Surrogate-model predictions

monoclinic HfO2 in P21/c, nearest-neighbor pair of lithium replacing a hafnium atom and a carbon atom occupying an oxygen site
functional: surrogate HSE06
binding energy (attraction positive) for C_O(+3) + Li_Hf(-3) → C_O–Li_Hf(0): 3.84 eV

bulk 2H-WS2, 1NN complex of one Si atom in place of a host W atom with an extra N atom between lattice sites
functional: estimated HSE06
complex binding energy with E_F at the conduction band's bottom: 0.29 eV

diamond, nearest-neighbour pair of the Sc_C substitutional defect and the V_C defect
functional: surrogate HSE06
remark: shallow levels aren't counted
thermodynamic +1/0 level above the valence band: 0.57 eV

wurtzite BeO in P63mc, B in place of one Be atom next to N replacing an O atom
functional: ML-predicted HSE06
remark: shallow levels aren't counted
(-2/-4) level measured from the valence band maximum: 8.92 eV

bulk 2H-MoS2, nearest-neighbor pair of Mn on the Mo site and substitutional Cl on the S sublattice
functional: surrogate HSE06
association energy for Cl_S(+1) + Mn_Mo(-1) → Cl_S–Mn_Mo(0): 0.88 eV

ZnS, +1 state of Li_i, zinc-blende
functional: surrogate r2SCAN
hopping barrier for long-range diffusion: 0.58 eV

monoclinic ZrO2 in P21/c, Si-on-O substitution and La substituting for Zr side by side
functional: ML-predicted HSE06
pair binding energy at total charge -1: 0.58 eV

BN in P63/mmc, Se migration by the vacancy mechanism, hexagonal, on N's site, paired with a vacancy of N, charge +2
functional: surrogate r2SCAN
hopping barrier for long-range diffusion: 5.62 eV